Surrogate-model predictions

Within surrogate r2SCAN, the +3 state of mobile interstitial Ga in GeO2 (rutile) is found to have a long-range migration barrier of 0.33 eV.